| Crystal | Symmetry | Case | Method | Remark | Result |
|---|---|---|---|---|---|
| SrZn5Cd3Te2Se4 | P21 | - | ML-DFT (r2SCAN) | without LO-TO splitting | highest Γ-point phonon frequency 216 cm^-1 |
| amorphous Sb96Ta4 oxide | - | - | ML-DFT (r2SCAN) | a learned potential made the glass | estimated electronic gap counting tail states 2.38 eV |
| Sr2AuAl | P21/m | - | ML-DFT (r2SCAN) | - | shear modulus of elasticity 12.3 GPa |
| Ba9Sc9Ag3H6O19 | Cmcm | - | ML-DFT (r2SCAN) | - | bulk modulus B0 94 GPa |
| Sc4SeS5 | Cm | - | ML-DFT (r2SCAN) | - | bulk modulus B0 60 GPa |
| CdSr2O3 | Immm | - | ML-r2SCANh | without LO-TO splitting | highest Γ-point phonon frequency 397 cm^-1 |
| AgN2O6 | P2_1/c | Vac_O | ML-r2SCAN with HSE06 band edges | further charges may be stable | (+1/0) defect level above the top of the valence band 0.55 eV |
| PdFe3V4 | R-3m | - | ML-DFT (r2SCAN) | - | bulk modulus B0 137 GPa |
| melt-quenched amorphous Hf0.38C0.27H0.35 (mass density 1.987 g cm⁻³) | - | - | ML-DFT (r2SCAN) | a learned potential made the glass | DC dielectric constant 15.4 |
| Tc4Zn8Se7SO32 | P-1 | - | ML-r2SCAN+U and HSE06 | - | total (electronic + ionic) dielectric constant 8.8 |
| LaTeF | P-6m2 | at 300 K | ML-DFT (r2SCAN) | - | isotopically pure lattice thermal conductivity 5.7 W m-1 K-1 |
| CaI2·6H2O | P321 | (10-10) surface | ML-r2SCAN+rVV10 | - | ionization potential 6.00 eV |
| PtAg3Sc4(112) slab | Immm | - | ML-r2SCAN+rVV10 | - | surface energy γ 1.43 J/m^2 |
| LuNaP2S6 | P-1 | - | ML-DFT (r2SCAN) | without LO-TO splitting | highest Γ-point phonon frequency 618 cm^-1 |
| interface of Zn0.5Cd0.5Se0.9375Te0.0625 with GaAs (substrate: InP(001)) | - | - | ML-HSE06 + spin-orbit coupling | this method failed a lab check | barrier height for holes going from Zn0.5Cd0.5Se0.9375Te0.0625 to GaAs -0.86 eV |
| V3Ti10Mg16SiO41 | C2 | - | ML-DFT (r2SCAN) | - | hole effective mass mh* 35 mₑ |
| PmAgNb2(01-13) slab | P-3m1 | - | ML-DFT (r2SCAN) | - | workfunction 3.47 eV |
| Sn(100) on AlF3(11−20) (rhombohedral trifluoride structure) | - | - | ML-r2SCAN+rVV10 with HSE06 band edges | - | n-type SBH 1.35 eV |
| Y-doped Ta at 850 K | - | - | ML-DFT (r2SCAN) | - | free energy of grain boundary segregation -0.93 eV |
| amorphous Y0.9La0.1O1.29N0.14 on monolayer MoS2 | - | - | ML-r2SCAN with hybrid band edges | a learned potential made the glass; this method failed a lab check | barrier height for electrons going from MoS2 to Y0.9La0.1O1.29N0.14 3.08 eV |
| NpKCsO4(001) slab | I4mm | - | ML-DFT (r2SCAN) | - | ionization potential 2.89 eV |
| V12TaPt3 | Pmmm | (212) surface | ML-DFT (r2SCAN) | - | workfunction 4.14 eV |
| YReO7C | P2_1/c | - | ML-r2SCAN+rVV10 | - | formation energy -2.28 eV per atom |
| Ag2LiRbCl4(010) slab | I222 | from the bulk band edges | ML-r2SCAN+rVV10 | - | ionization potential 5.64 eV |
| film of orthorhombic perovskite NdScO3(100) on orthorhombic LaRhO3(001) | - | - | ML-r2SCAN+rVV10 with HSE06 band edges | 4f levels left out | barrier height for holes going from NdScO3 to LaRhO3 -1.49 eV |
| Cu2SrGeSe4 | P3_121 | Pd_Sr | ML-r2SCAN+rVV10 with HSE06 band edges | further charges may be stable | (0/-1) defect level above the top of the valence band 0.67 eV |
| film of tetragonal Ba2OTe(001) on chalcopyrite CuInTe2(110) | - | - | ML-r2SCAN+rVV10 with HSE06 band edges | - | barrier height for holes going from Ba2OTe to CuInTe2 -0.73 eV |
| HfIr3 on F-terminated diamond(001) | - | - | ML-DFT (r2SCAN) | - | interface energy per unit area -1.54 J/m^2 |
| C22H29BO4(211) slab | P1 | - | ML-DFT (r2SCAN) | - | ionization potential 5.31 eV |
| P-4m2 Si3Ge(110) [diamond structure (100)] on P-3m1 MgI2(0001) | - | - | ML-r2SCAN+rVV10 with HSE06 band edges | - | barrier height for holes going from Si3Ge to MgI2 2.00 eV |
| Ge4H8BF4N5 | P-1 | - | ML-r2SCAN+rVV10 | - | hole effective mass mh* 1.89 mₑ |
| Zr3NbN | Cmcm | - | ML-DFT (r2SCAN) | - | plasma energy ħω_p (r2SCAN) 3.16 eV |